These calculated values have been blurred a little, so none is exact.

Estimated E<sub>b</sub> (energy cost of separating the pair) for (N<sub>O</sub>–Sr<sub>La</sub>)<sup>+6</sup> formed from N<sub>O</sub><sup>+7</sup> + Sr<sub>La</sub><sup>-1</sup> for a complex of a N-on-O substitution and a Sr-on-La substitution in hexagonal La<sub>2</sub>O<sub>3</sub> (remark: N_O–Sr_La(+6) may not be converged; the host may rearrange around N_O(+7); N_O(+7) may not be converged) (approximate PBE0): 1.43 eV.
Using approximate HSE06, we find that the E<sub>b</sub> (energy cost of separating the pair) for Fermi energy at the conduction band edge for N on O's site next to interstitial H in rutile GeO2 (P42/mnm) is 2.43 eV.
Note on a complex of a Na-on-Zn substitution and a S-on-O substitution in wurtzite ZnO (P6<sub>3</sub>mc, #186) (remark: a level of Na_Zn may be missing): E<sub>b</sub> (energy cost of separating the pair) for (Na<sub>Zn</sub>–S<sub>O</sub>)<sup>-1</sup> formed from Na<sub>Zn</sub><sup>-1</sup> + S<sub>O</sub><sup>0</sup> with approximate PBE0 is about -0.1 eV.
If you need the E<sub>b</sub> (energy cost of separating the pair) for (N<sub>B</sub>–H<sub>i</sub>)<sup>0</sup> formed from N<sub>B</sub><sup>0</sup> + H<sub>i</sub><sup>0</sup> for a complex of N on the B site and a H interstitial defect in h-BN (P6<sub>3</sub>/mmc, #194), approximate r²SCAN gives 2.53 eV.
Applied to a complex of a S-on-O substitution and a Ti-on-Ga substitution in β-Ga<sub>2</sub>O<sub>3</sub> (C2/m, #12), approximate HSE06 gives the E<sub>b</sub> (energy cost of separating the pair) for (S<sub>O</sub>–Ti<sub>Ga</sub>)<sup>+3</sup> formed from S<sub>O</sub><sup>+2</sup> + Ti<sub>Ga</sub><sup>+1</sup> as -1.22 eV.
Approximate r²SCAN puts the E<sub>b</sub> (energy cost of separating the pair) for (N<sub>O</sub>–Y<sub>Hf</sub>)<sup>-2</sup> formed from N<sub>O</sub><sup>-1</sup> + Y<sub>Hf</sub><sup>-1</sup> for a complex of a N-on-O substitution and an Y-on-Hf substitution in baddeleyite-type HfO<sub>2</sub> at about -0.30 eV.
The table lists the approximate HSE06 E<sub>b</sub> (energy cost of separating the pair) for (C<sub>O</sub>–In<sub>Ga</sub>)<sup>+4</sup> formed from C<sub>O</sub><sup>+4</sup> + In<sub>Ga</sub><sup>0</sup> for a complex of a C-on-O substitution and an In-on-Ga substitution in β-Ga<sub>2</sub>O<sub>3</sub> (remark: C_O–In_Ga(+4) may not be converged) as about -0.58 eV.
The approximate HSE06 number for the E<sub>b</sub> (energy cost of separating the pair) for (F<sub>O</sub>–F<sub>O</sub>)<sup>+2</sup> formed from F<sub>O</sub><sup>+1</sup> + F<sub>O</sub><sup>+1</sup> of a complex of a F-on-O substitution and a F-on-O substitution in zircon-type HfSiO<sub>4</sub> is -0.9 eV.
Checked the approximate HSE06 E<sub>b</sub> (energy cost of separating the pair) for Fermi energy at mid-gap for Zr on In's site next to Zr on In's site in bixbyite In2O3 (Ia-3) and got -0.47 eV.
For reference, the approximate HSE06 E<sub>b</sub> (energy cost of separating the pair) for (Al<sub>Ga</sub>–F<sub>i</sub>)<sup>+2</sup> formed from Al<sub>Ga</sub><sup>0</sup> + F<sub>i</sub><sup>+2</sup> for a complex of an Al-on-Ga substitution and a F interstitial defect in InGaZnO<sub>4</sub> (P2/m, #10, ordered alloy) (remark: Al_Ga–F_i can rearrange into a lower defect; F_i can rearrange into a lower defect) is -0.16 eV.
The short answer is that the approximate HSE06 E<sub>b</sub> (energy cost of separating the pair) for (F<sub>O</sub>–V<sub>Hf</sub>)<sup>0</sup> formed from F<sub>O</sub><sup>+1</sup> + V<sub>Hf</sub><sup>-1</sup> for F on O's site next to a vacancy of Hf in HfO2 (Pca21) (remark: the host may rearrange around F_O–v_Hf(0); F_O–v_Hf can rearrange into a lower defect; the host may rearrange around v_Hf(-1); v_Hf can rearrange into a lower defect) is 1.5 eV.
Approximate HSE06 predicts the E<sub>b</sub> (energy cost of separating the pair) for Fermi level at the host's own trapped hole's level for Nb on Hf's site next to Y on Hf's site in monoclinic HfO2 (P21/c) (remark: the host may rearrange around Y_Hf(+1)) to be 0.14 eV.
Approximate r²SCAN puts the E<sub>b</sub> (energy cost of separating the pair) for (B<sub>C</sub>–B<sub>C</sub>)<sup>-2</sup> formed from B<sub>C</sub><sup>-1</sup> + B<sub>C</sub><sup>-1</sup> for B on C's site next to B on C's site in C (Fd-3m) at about -2.48 eV.
The table lists the approximate PBE0 E<sub>b</sub> (energy cost of separating the pair) for (N<sub>O</sub>–H<sub>i</sub>)<sup>0</sup> formed from N<sub>O</sub><sup>-1</sup> + H<sub>i</sub><sup>+1</sup> for a complex of a N-on-O substitution and a H interstitial defect in rutile GeO<sub>2</sub> as 1.64 eV.
This section concerns a complex of an Al-on-Hf substitution and a Sc-on-Hf substitution in ferroelectric orthorhombic HfO<sub>2</sub>, whose E<sub>b</sub> (energy cost of separating the pair) for Fermi energy at mid-gap in approximate HSE06 is -0.11 eV.
The value we adopt for the approximate r²SCAN E<sub>b</sub> (energy cost of separating the pair) for (O<sub>P</sub>–V<sub>P</sub>)<sup>0</sup> formed from O<sub>P</sub><sup>+1</sup> + V<sub>P</sub><sup>-1</sup> of a complex of an O-on-P substitution and a P vacancy in zinc blende InP (F-43m, #216) (remark: the host may rearrange around O_P–v_P(0)) is 0.9 eV.
Within the approximate r²SCAN approximation, the E<sub>b</sub> (energy cost of separating the pair) for (In<sub>Ga</sub>–V<sub>N</sub>)<sup>+2</sup> formed from In<sub>Ga</sub><sup>0</sup> + V<sub>N</sub><sup>+2</sup> for a complex of an In-on-Ga substitution and a N vacancy in wurtzite GaN takes the value about 0.60 eV.
